Estimates for ideal, clean interfaces

We ran surrogate r2SCAN+rVV10 on Sr(001)/NaTaO$_{3}$(001) (orthorhombic perovskite structure) (remark: this method failed a lab check: a work of adhesion's change between two substrates) and found that its work of separation is 1.1 J/m². When La(111)/TaSi$_{2}$(0001) (C40 structure) is calculated with surrogate r2SCAN+rVV10 (remark: this method has passed no lab check, and failed one on pairs that react), the work of separation is 3 J/m². We ran surrogate r2SCAN+rVV10 on cubic CdF$_{2}$(110) covered by half-Heusler NdPdBi(110) and found that its work of separation is 1.8 J/m². We ran surrogate r2SCAN+rVV10 on cubic PbS(100) covered by bcc W(100) (remark: this method failed a lab check: work of separation) and found that its work of separation is 2.7 J/m². We ran surrogate r2SCAN+rVV10 on P63/mmc C(0001) on P-3m1 SrMg2N2(0001) (remark: this method failed a lab check: work of separation) and found that its work of separation is 0.6 J/m². When hexagonal Be(0001) covered by cubic Fe$_{4}$N(100) is calculated with surrogate r2SCAN+rVV10, the work of separation is 4 J/m². We ran surrogate r2SCAN+rVV10 on cubic Rb$_{2}$S(111) covered by hexagonal MoN(11$\bar{2}$0) (remark: this method failed a lab check: work of separation) and found that its work of separation is 1 J/m². We ran surrogate r2SCAN+rVV10 on tetragonal MnIr(110) covered by cubic YH$_{2}$(110) and found that its work of separation is 2.6 J/m². We ran surrogate r2SCAN+rVV10 on pyrite-type RuSe$_{2}$(100) covered by tetragonal CaHCl(001) and found that its work of separation is 0.3 J/m². We ran surrogate r2SCAN+rVV10 on RuAl(110)/KCl(110) (rock salt structure) (remark: this method failed a lab check: a work of adhesion's change between two substrates) and found that its work of separation is 0.5 J/m². When La(001) on LiYF4(101) (scheelite structure) is calculated with surrogate r2SCAN+rVV10 (remark: this method failed a lab check: a work of adhesion's change between two substrates), the work of separation is 0.5 J/m². When P63/mmc Sr(0001) on Pnma YF3(101) is calculated with surrogate r2SCAN+rVV10 (remark: this method failed a lab check: work of separation), the work of separation is 0.7 J/m². When cubic SrZrO$_{3}$(110) covered by cubic ZnSe(110) is calculated with surrogate r2SCAN+rVV10, the work of separation is 1.2 J/m². When La(111) on HfO2(111) (baddeleyite structure) is calculated with surrogate r2SCAN+rVV10 (remark: this method failed a lab check: a work of adhesion's change between two substrates), the work of separation is 1.7 J/m². When orthorhombic Ir$_{3}$Si$_{4}$(100) covered by orthorhombic NbB(111) is calculated with surrogate r2SCAN+rVV10, the work of separation is 4.3 J/m². When cubic SrHg(111) covered by cubic FeNi$_{3}$(111) is calculated with surrogate r2SCAN+rVV10, the work of separation is 2.2 J/m².